Machine-learning estimates, not calculations

| Compound | Case | Functional | Remark | Result |
|---|---|---|---|---|
| anatase (TiO2) | Hf_Ti–C_O complex | ML-HSE06 | shallow levels aren't counted | charge-state transition level (6+/4+) referenced to the VBM 2.5 eV |
| Ge | diffusion of the Te_Ge-V_Ge complex, 1+ charge state | ML-HSE06 | - | migration barrier 1.27 eV |